Please note that all values here are machine-learned estimates of the indicated method's results, not actual calculations or measurements. Some random noise has been added.

If you need the separation energy per unit area (after relaxation, impurity kept on the side that minimizes the energy) for the Sn(100)/Pd2Si(11-21) (Fe2P structure) boundary decorated with 12.2 atoms/nm² of Cl (remark: this method has passed no lab check, and failed one on pairs that react), ML-estimated r2SCAN+rVV10 gives about 1.24 J/m2.
In the case of N occupying one As site directly beside a single C atom replacing B in zinc-blende BAs (remark: all defects neutral), the binding energy from ML-estimated HSE06 is 1.1 eV.
Checked the ML-estimated r2SCAN+rVV10 work of separation after relaxation for the interface between Os(0001) and B-ended aluminium diboride-type NbB2(0001) containing 3.4 atoms/nm² of Al (remark: this method has passed no lab check, and failed one on pairs that react) and got 2.4 J/m2.
In ML-estimated HSE06, the pair stabilization energy (energy saved by combining two neutral defects into a neutral complex) associated with an empty O lattice site in anatase TiO2 after capturing an interstitial Mn atom is -0.12 eV.
We report the ML-estimated r2SCAN interface segregation energy (lowest-energy interface site minus semiconductor bulk site) for interstitial Pd placed at the Ru (hcp)-on-Ge(001) interface (remark: an idealized interface) as -1.7 eV.
With ML-estimated HSE06, the overall cluster binding energy (all species neutral, positive when more stable than the fully separated parts) for a dopant-vacancy complex of composition S2Se2V in Si (Fd-3m) is 10.6 eV.
Within the ML-estimated HSE06 approximation, the pair binding energy for vanadium at an interstitial site and one B atom in place of a host Ge atom on neighbouring sites in SiGe (F-43m) (remark: all defects neutral) takes the value 1.3 eV.
Note on a substitutional In atom at an interface site in the Sr5Ge3/Si(110) stack (remark: an idealized interface): segregation energy per dopant atom with ML-estimated r2SCAN is about -2.0 eV.
Checked the ML-estimated r2SCAN+rVV10 relaxed work of separation (cost per unit area of detaching the film, with the impurity on the more favourable face) for the Ag(111)-on-Ca-ended CaTiO3(010) (orthorhombic perovskite structure) interface carrying a sheet density of 7.7e14 H atoms per cm² (remark: this method failed a lab check: a work of adhesion's change between two substrates) and got 0.9 J/m².
For the nearest-neighbour configuration of Ba on the Ge sublattice and interstitial Nb in SiGe, ordered as zinc blende (the real alloy is random), the complex binding energy (sum of the two neutral formation energies minus that of the neutral pair) at the ML-estimated HSE06 level of theory is 2.44 eV.
Question: For Nb-ended aluminium diboride-type NbB2(0001) coated with Li(110), with H at 3.6 atoms per nm² at the boundary (remark: this method has passed no lab check, and failed one on pairs that react), what is the relaxed separation energy per unit area in ML-estimated r2SCAN+rVV10? Answer: 2.0 J/m².
Property: segregation energy (minimum dopant energy over interface sites minus its energy within the semiconductor); system: substitutional Sn on the Si site at the junction of Mo (bcc) and SiGe(001) (remark: an idealized interface); ML-estimated r2SCAN value: -0.4 eV.
System: Sn(100) on CoSi2(111) (fluorite structure) with 0.25 ML of F between them (remark: this method has passed no lab check, and failed one on pairs that react); functional: ML-estimated r2SCAN+rVV10; relaxed work of separation: 1.4 J/m².
With exchange and correlation described by ML-estimated r2SCAN, the segregation energy (dopant energy at the best interface site minus that inside the semiconductor) for the Cr/Ge(111) heterointerface hosting a single Pt interstitial (remark: an idealized interface) is about -1.68 eV.
According to ML-estimated HSE06, the pair stabilization energy (energy saved by combining two neutral defects into a neutral complex) for a complex of an interstitial Cl atom and one Li atom in an interstitial position at nearest-neighbour separation in germanium equals 0.20 eV.
